Machine-learning estimates for known or invented materials (not calculations)

At the ML-r2SCAN level, a Pd₃Pb/Al₂O₃ gate stack (remark: a learned potential made the glass) shows a unrelaxed work of separation of 0.58 J/m².
According to ML-r2SCAN, Cr3Sn on amorphous SiO2 (remark: a learned potential made the glass) has a unrelaxed work of separation of 0.16 J/m².
According to ML-r2SCAN, AuCa on amorphous HfO2 with 7 O/nm² between them (remark: a learned potential made the glass) has a unrelaxed work of separation of 3.21 J/m².
According to ML-r2SCAN, largely disordered NiZr on amorphous ZrO2 with 2 O/nm² between them (remark: a learned potential made the glass) has a unrelaxed work of separation of 4.28 J/m².